- AgBGeS₄ in #82: ML-r²SCAN estimated least direct gap slope with log volume -0.37 eV
- La7YIn8Se24 in P-1: ML-r²SCAN+rVV10 estimated least direct gap slope with log volume -0.96 eV
- Li6Sb12WSe6O54 in C2: ML-r²SCAN estimated least direct gap slope with log volume -5.83 eV
- HfNi2F8 in C2/m: ML-r²SCAN+rVV10 estimated least direct gap slope with log volume -0.29 eV
- Rb2Mo(IO3)6 in R-3: ML-r²SCAN estimated least direct gap slope with log volume 0.47 eV
- C7H7ClNiN2O4 in C2/c: ML-r²SCAN+rVV10 estimated least direct gap slope with log volume 1.46 eV
- KEuF₃ in #194: ML-r²SCAN+U estimated least direct gap slope with log volume -1.17 eV
- K₂Cr₃Br₂F₆ in #14: ML-r²SCAN+U estimated least direct gap slope with log volume 0.35 eV
- Cd2BiAlO6 in I4/m: ML-r²SCAN estimated least direct gap slope with log volume -6.11 eV
- Ag₂CrGaF₆ in #12: ML-r²SCAN estimated least direct gap slope with log volume -0.05 eV
- Ta₆H₁₇C₄Cl₃O₉ in #14: ML-r²SCAN+rVV10 estimated least direct gap slope with log volume 0.15 eV
- EuIn₂O₄ in #227: ML-r²SCAN estimated least direct gap slope with log volume -2.01 eV
- Sm2SCl4 in C2/c: ML-r²SCAN (remark: 4f levels left out) estimated least direct gap slope with log volume -0.46 eV
- Ca4PtO6 in R-3c: ML-r²SCAN estimated least direct gap slope with log volume -1.54 eV
- C₉H₉ClCuN₅ in #2: ML-r²SCAN+rVV10 estimated least direct gap slope with log volume 0.66 eV
- Cd₂Re₃O₈ in #12: ML-r²SCAN+U estimated least direct gap slope with log volume -0.23 eV
- KBa₃SbO₆ in #160: ML-r²SCAN estimated least direct gap slope with log volume -5.16 eV
- In₂Te₃Se₂ in #8: ML-r²SCAN+rVV10 estimated least direct gap slope with log volume 0.83 eV
- AgAlTi2O6 in R-3: ML-r²SCAN estimated least direct gap slope with log volume 2.40 eV
- PdSbBS₄ in #4: ML-r²SCAN+rVV10 estimated least direct gap slope with log volume 1.92 eV
- Cs₂Se₂ in #189: ML-r²SCAN+rVV10 estimated least direct gap slope with log volume -0.11 eV
- Lu₆NiGe₂O₁₄ in #11: ML-r²SCAN estimated least direct gap slope with log volume -0.60 eV
- Na₂TeO₃ in #14: ML-r²SCAN estimated least direct gap slope with log volume 1.81 eV
- Sr₃Al₁₀TiO₂₀ in #12: ML-r²SCAN estimated least direct gap slope with log volume -2.05 eV
- PdOF₂ in #29: ML-r²SCAN+rVV10 estimated least direct gap slope with log volume -0.59 eV
- HoBO₃ in #156: ML-r²SCAN (remark: 4f levels left out) estimated least direct gap slope with log volume -3.93 eV
- Zr₄ZnSe₂S₇ in #53: ML-r²SCAN+rVV10 estimated least direct gap slope with log volume 1.93 eV
- CeSiO₄Br in #7: ML-r²SCAN+U estimated least direct gap slope with log volume -1.51 eV
- Cd9O2F14 in P-3: ML-r²SCAN estimated least direct gap slope with log volume -2.04 eV
- AgEuGeO₄ in #62: ML-r²SCAN estimated least direct gap slope with log volume -0.66 eV
- Ge₂Si₅As₅ in #10: ML-r²SCAN+rVV10 estimated least direct gap slope with log volume 2.69 eV
- BaSiN2 in P21: ML-r²SCAN estimated least direct gap slope with log volume -1.68 eV